We used a machine-learned model to estimate what the named method would give for every value below; these are not calculations or measurements. Some random noise has been added.

For interstitial Pd where BaGe meets Si(111) (remark: an idealized interface), ML-predicted r2SCAN gives the solute segregation energy (energy with the dopant at its preferred interface site less that with it in the semiconductor) as about -1.34 eV.
The ML-predicted r2SCAN data give the segregation energy (energy change on moving the dopant from inside the semiconductor to its most stable interface site) for RuO2 on SiGe(001) with Be on a host lattice site at the interface (remark: an idealized interface) as -1.13 eV.
Here the interfacial work of separation for In(101) on ZrO2(210) (polar orthorhombic hafnia structure) with 9.5 atoms/nm² of H trapped beneath the film (remark: not checked against measurements) is given by ML-predicted r2SCAN as 0.2 J/m².
The defect binding energy (pair and separate parts all uncharged, positive means bound) obtained with ML-predicted HSE06 for the first-neighbour pair formed by the O_Si substitutional defect and a single Mn atom replacing Si in SiGe, ordered as zinc blende (the real alloy is random) is about 1.24 eV.
In the case of one Mo atom in an interstitial position sitting between the Mn5Ge3 (Mn5Si3 type) film and the SiGe(110) surface (remark: an idealized interface), the interfacial segregation energy from ML-predicted r2SCAN is about -2.36 eV.
The ML-predicted r2SCAN number for the relaxed work of separation (cost per unit area of detaching the film, with the impurity on the more favourable face) of Ta2C(0001) (anti-CdI2 structure) coated with Li(110), with 0.62 ML of Cl at the boundary (remark: not checked against measurements) is 0.7 J/m2.
Evaluating the neutral binding energy (referenced to the two isolated neutral defects, positive if pairing is favoured) for one Cd atom in place of a host B atom in the first coordination shell of the Co_B substitutional defect in cubic BN with ML-predicted HSE06 gives 1.0 eV.
The ML-predicted HSE06 prediction for the binding energy (neutral pair relative to its separate neutral parts, positive if bound) of the Te_Se substitutional defect with a single Zr adatom as its nearest neighbour in monolayer WSe2 is 0.2 eV.
System: Sn(100) in contact with W-ended tungsten carbide-type WC(0001) across an interface containing 9.7 O atoms per square nanometre (remark: not checked against measurements); functional: ML-predicted r2SCAN; film-substrate work of separation (including relaxation, with the impurity remaining on the surface where it is more stable): 0.1 J/m².
ML-predicted HSE06 | SiGe (F-43m) containing an interstitial Na atom and the Hf_i defect as nearest neighbours | binding energy (neutral pair relative to its separate neutral parts, positive if bound) | 0.8 eV
Method: ML-predicted r2SCAN; property: segregation energy; structure: the Mo interstitial at the Rh2Ge/Si(001) interface (remark: an idealized interface); value: about -1.7 eV.
When one Pt atom in an interstitial position at the Si(001) face beneath a layer of Ni (remark: an idealized interface) is treated with ML-predicted r2SCAN, the segregation energy per dopant atom is about -2.5 eV.
The ML-predicted HSE06 data give the pair binding energy (energy of the isolated neutral defects minus that of the neutral pair) for a defect pair in Si (Fd-3m) with the H interstitial next to a substitutional Cu atom as 1.6 eV.
